{"formula": "LiMgZnPS", "sg": "No. 156", "xc": "ML-r²SCAN", "hole polaron mass [m_e]": 0.92}
{"formula": "SrCuSb2O5", "sg": "No. 1", "xc": "ML-r²SCAN", "hole polaron mass [m_e]": 4.9}
{"formula": "Ag2Ga2Te3S", "sg": "C2", "xc": "ML-r²SCAN+rVV10 and r²SCAN", "hole polaron mass [m_e]": 0.271}
{"formula": "ordered Mg0.2Cd0.8S", "sg": "No. 156", "xc": "ML-r²SCAN", "hole polaron mass [m_e]": 2.02}
{"formula": "SnSb2Se3S3", "sg": "No. 146", "xc": "ML-r²SCAN+rVV10 and r²SCAN", "hole polaron mass [m_e]": 1.16}
{"formula": "HgZnSe2", "sg": "I-42d", "xc": "ML-r²SCAN+rVV10 and r²SCAN", "hole polaron mass [m_e]": 0.49}
{"formula": "C12H18S6", "sg": "R-3", "xc": "ML-r²SCAN+rVV10 and r²SCAN", "hole polaron mass [m_e]": 7.2}
{"formula": "CaBeSe2", "sg": "No. 160", "xc": "ML-r²SCAN+rVV10 and r²SCAN", "hole polaron mass [m_e]": 0.78}
{"formula": "Rb3Be3CuB2S8", "sg": "No. 123", "xc": "ML-r²SCAN", "hole polaron mass [m_e]": 5.2}
{"formula": "SrLa2Te4", "sg": "No. 122", "xc": "ML-r²SCAN+rVV10 and r²SCAN", "hole polaron mass [m_e]": 0.81}
{"formula": "Ca6SnSe8", "sg": "No. 225", "xc": "ML-r²SCAN", "hole polaron mass [m_e]": 1.54}
{"formula": "Sr4SbAsO", "sg": "No. 107", "xc": "ML-r²SCAN+rVV10 and r²SCAN", "hole polaron mass [m_e]": 0.78}
{"formula": "LaAl2N3", "sg": "No. 9", "xc": "ML-r²SCAN", "hole polaron mass [m_e]": 2.36}
{"formula": "Li6GaBTe3S3", "sg": "No. 11", "xc": "ML-r²SCAN", "hole polaron mass [m_e]": 1.04}
{"formula": "Al2GeTe", "sg": "No. 166", "xc": "ML-r²SCAN+rVV10 and r²SCAN", "hole polaron mass [m_e]": 0.40}
{"formula": "Ag2CdSiTe4", "sg": "No. 82", "xc": "ML-r²SCAN", "hole polaron mass [m_e]": 0.364}
{"formula": "CuAlSeTe", "sg": "No. 24", "xc": "ML-r²SCAN", "hole polaron mass [m_e]": 0.48}
{"formula": "CuSeO4", "sg": "No. 63", "xc": "ML-r²SCAN", "hole polaron mass [m_e]": 4.8}
{"formula": "Sn2TeS4", "sg": "No. 87", "xc": "ML-r²SCAN", "hole polaron mass [m_e]": 1.13}
{"formula": "Mg3Sc5B3MoO18", "sg": "No. 62", "xc": "ML-r²SCAN", "hole polaron mass [m_e]": 12.5}
{"formula": "KTbS2", "sg": "R-3m", "xc": "ML-r²SCAN+rVV10 and r²SCAN", "hole polaron mass [m_e]": 1.32}
{"formula": "RbTbSe2", "sg": "R-3m", "xc": "ML-r²SCAN+rVV10 and r²SCAN", "hole polaron mass [m_e]": 0.97}
{"formula": "K6In2P6Au6Se18S5", "sg": "No. 1", "xc": "ML-r²SCAN+rVV10 and r²SCAN", "hole polaron mass [m_e]": 2.23}
{"formula": "Si3As4", "sg": "No. 43", "xc": "ML-r²SCAN+rVV10 and r²SCAN", "hole polaron mass [m_e]": 0.40}
{"formula": "Ca3Al4In2C6", "sg": "No. 20", "xc": "ML-r²SCAN", "hole polaron mass [m_e]": 0.92}
{"formula": "Lu6Mg2Co3S14", "sg": "No. 31", "xc": "ML-r²SCAN", "hole polaron mass [m_e]": 3.47}
{"formula": "Rb2Y2Mn2Fe2Te9", "sg": "No. 194", "xc": "ML-r²SCAN+rVV10 and r²SCAN", "hole polaron mass [m_e]": 0.96}
{"formula": "Ca2SiTe2S2", "sg": "P21/m", "xc": "ML-r²SCAN+rVV10 and r²SCAN", "hole polaron mass [m_e]": 0.66}
{"formula": "ordered AgAlTe1.5S0.5", "sg": "No. 5", "xc": "ML-r²SCAN+rVV10 and r²SCAN", "hole polaron mass [m_e]": 0.43}
{"formula": "MgHg2Ge2S6", "sg": "No. 156", "xc": "ML-r²SCAN+rVV10 and r²SCAN", "hole polaron mass [m_e]": 1.66}
{"formula": "Sr7Hf2Be4N10", "sg": "No. 63", "xc": "ML-r²SCAN", "hole polaron mass [m_e]": 4.2}
{"formula": "CdGa4Sb4Se", "sg": "No. 160", "xc": "ML-r²SCAN+rVV10 and r²SCAN", "hole polaron mass [m_e]": 0.335}